Estimates from a network trained on simulations for possibly hypothetical materials (not calculations).

We ran ML-DFT (r2SCAN) on amorphous SiO2/HfO2 with a mixed-oxide dipole layer (75% Ce, 25% Ge) (remark: a learned potential made the glass; this method failed a lab check; the HfO2 is largely crystalline) and found that its ΔVth is -0.467 V.